We used a machine-learned model to estimate what the named method would give for every value below; these are not calculations or measurements. Some random noise has been added.

For a complex of an Al dopant on a B site and a vanadium dopant on a B site in h-boron nitride, the binding energy E_b for neutral pair from neutral constituents (positive means attraction) expected from ML-predicted HSE06 is 1.2 eV.
Note on the complex formed by interstitial Zn and a substitutional C impurity at the N site in beta-Si3N4: binding energy of the complex (isolated defects minus complex) for neutral defects with ML-predicted HSE06 is about 4.6 eV.
The ML-predicted HSE06 value of the binding energy Eb (neutral defects, isolated defects minus complex) for a complex of a substitutional silicon impurity at the oxygen site and a substitutional gold impurity at the zinc site in wurtzite ZnO (P6_3mc) is 2.8 eV.
We consider a single zirconium atom replacing Mo with the silicon-on-Se substitution as its nearest neighbour in 1L MoSe₂, for which the ML-predicted HSE06 defect binding energy (pair and separate parts all uncharged, positive means bound) is 0.71 eV.
System: the (Hf(Ca)–H(F)) defect complex in cubic calcium fluoride; functional: ML-predicted HSE06; binding energy (neutral defects, positive = bound): 3.7 eV.
ML-predicted HSE06 association energy (isolated defects minus complex) for neutral pair from neutral constituents for a pair made of Ag on the Zn site and a Ni interstitial defect in cubic zinc telluride (F-43m): 1.6 eV.
ML-predicted HSE06 pair binding energy for neutral defects (positive means attraction) for Pdᵢ-V_Sb in GaSb (gallium antimonide): 2.48 eV.
[ML-predicted HSE06] The pair binding energy (neutral pair from neutral constituents, positive = bound) for P on O's site next to interstitial Sc in rutile SnO2 (P42/mnm) is 1.92 eV.
For the Eb (neutral defects, > 0 is attractive) for Ga on Al's site next to Mn on Al's site in wurtzite AlN (P63mc), the ML-predicted HSE06 value is 1.3 eV.
The entry for the (Sb_S–F_S) defect complex in 2H-moly disulfide records the ML-predicted HSE06 binding energy of the complex (positive = bound) for neutral defects as 1.06 eV.
